Neural-network predictions for materials that may not exist (not simulated directly).

Q: What does ML-HSE06 hybrid DFT give for a neutral oxygen vacancy in ZrLi2SO6 (space group R3, #146)?
A: The change in net spin moment caused by a single vacancy is 0.001 μB.

Q: What does ML-r2SCAN meta-GGA give for a neutral thallium vacancy in CdMgAgTlSe4 (space group Pc, #7)?
A: The change in net spin moment caused by a single vacancy is 0.894 μB.

Q: What does ML-r²SCANh give for a neutral oxygen vacancy in V3Be3Ag4O12I (space group P-43n, #218)?
A: The change in net spin moment caused by a single vacancy is -0.007 μB.

Q: What does ML-r2SCAN meta-GGA give for a neutral Se vacancy in AgMg2BSe4 (space group I-4)?
A: The change in net spin moment caused by a single vacancy is -0.001 μB.

Task: estimate the ML-r2SCAN meta-GGA result for a neutral nitrogen vacancy in Pb4Al2AgZr8N4 (space group Pm, #6).
Answer: change in net spin moment caused by a single vacancy 0.001 μB

Task: estimate the ML-r2SCAN meta-GGA result for a neutral oxygen vacancy in Bi2V4Sr3NaO11 (space group Cm, #8).
Answer: change in net spin moment caused by a single vacancy 0.013 μB

Task: estimate the ML-r2SCAN meta-GGA result for a neutral platinum vacancy in Ga2Pt17Mg30 (space group P-4m2, #115).
Answer: change in net spin moment caused by a single vacancy 0.000 μB

Q: What does ML-r²SCAN+rVV10 give for a neutral iodine vacancy in W4TiI8 (space group F-43m, #216)?
A: The change in net spin moment caused by a single vacancy is 0.951 μB.